Within ML-r2SCAN+rVV10, a (0001) slab of CdS (cadmium(II) sulfide) [P63mc] (from the bulk band edges) is found to have an E_vac − E_VBM of 6.22 eV.

Within ML-r2SCAN+U, a (01-2)-oriented Rb2Ni(H2Pu2O7)2·2H2O surface [P-1] (from the bulk band edges) is found to have an E_vac − E_VBM of 5.50 eV.

a (201)-oriented DyO4Pa surface [P42/mmc] (from the bulk band edges) was studied in ML-r²SCAN (remark: 4f levels left out), where its E_vac − E_VBM equals 6.52 eV.

a (11-2)-oriented As2CaGeO8 surface [C2/m] (from the bulk band edges) was studied in ML-r²SCAN, where its E_vac − E_VBM equals 8.20 eV.

Within ML-r²SCAN, a (11-20)-oriented GeO3Zn2 surface [R3c] (from the bulk band edges) is found to have an E_vac − E_VBM of 5.86 eV.

Within ML-r²SCAN, a (001) slab of LaOF (lanthanum oxide fluoride) [P4/nmm] (from the bulk band edges) is found to have an E_vac − E_VBM of 6.79 eV.

a (001)-oriented Ca2LaO6V surface [P21/c] (from the bulk band edges) was studied in ML-HSE06, where its E_vac − E_VBM equals 5.52 eV.

a (110)-oriented AsB13Ge2 surface [Imma] (from the bulk band edges) was studied in ML-HSE06, where its E_vac − E_VBM equals 5.79 eV.

a (211)-oriented H5K3Mn surface [I4/mcm] (from the bulk band edges) was studied in ML-r²SCAN, where its E_vac − E_VBM equals 3.72 eV.

Within ML-HSE06, a (001)-oriented Br4ClMnTi surface [C2/m] (from the bulk band edges) is found to have an E_vac − E_VBM of 6.78 eV.

Within ML-r2SCAN+rVV10, a (100)-oriented GaPSe5Sr2 surface [Cmc21] (from the bulk band edges) is found to have an E_vac − E_VBM of 4.74 eV.

a (120)-oriented Be3MgSe3Te surface [Pmn21] (from the bulk band edges) was studied in ML-HSE06, where its E_vac − E_VBM equals 6.19 eV.